Machine-learning estimates, not calculations

Ni (111) [Fm-3m]/SrIn2O4 (100) [Pnma] by ML-predicted r2SCAN+rVV10 (remark: this method failed a lab check: work of separation) -> work of separation 2.35 J/m²
Pm-3m TiRe(110) on F-43m ZnS(110) by ML-predicted r2SCAN+rVV10 (remark: this method failed a lab check: work of separation) -> work of separation 2.61 J/m²
HfC (100) [Fm-3m]/YRh2 (100) [Fd-3m] by ML-predicted r2SCAN+rVV10 -> work of separation 2.74 J/m²
P-6m2 WC(11-20) on I4/mcm W5Si3(101) by ML-predicted r2SCAN+rVV10 -> work of separation 5.53 J/m²
WC (10-10) [P-6m2]/YGe (111) [Cmcm] by ML-predicted r2SCAN+rVV10 -> work of separation 2.9 J/m²
IrSi (010) [Pnma]/Ru2B3 (10-10) [P63/mmc] by ML-predicted r2SCAN+rVV10 -> work of separation 3.81 J/m²
WC (11-20) [P-6m2]/Er2O2Se (01-11) [P-3m1] by ML-predicted r2SCAN+rVV10 (remark: this method failed a lab check: work of separation) -> work of separation 1.61 J/m²
As (0001) [R-3m]/SiO2 (101) [P41212] by ML-predicted r2SCAN+rVV10 (remark: this method failed a lab check: work of separation) -> work of separation 1.23 J/m²
Pd (110) [Fm-3m]/BiFeO3 (11-20) [R3c] by ML-predicted r2SCAN+rVV10 (remark: this method failed a lab check: work of separation) -> work of separation 1.98 J/m²
Hf2S (10-12) [P63/mmc]/KO (010) [Cmce] by ML-predicted r2SCAN+rVV10 (remark: this method failed a lab check: work of separation) -> work of separation 1.98 J/m²
Pd7Se4 (010) [P21212]/TiSi2 (001) [Cmcm] by ML-predicted r2SCAN+rVV10 -> work of separation 2.78 J/m²
NdAlO3 (11-20) [R-3c]/Cu2SnS3 (010) [Cc] by ML-predicted r2SCAN+rVV10 -> work of separation 1.01 J/m²